Compound  Functional  Remark  Elastic modulus [GPa]
amorphous La67Hf27Si6 oxide  ML-r2SCAN+rVV10  a learned potential made the glass  91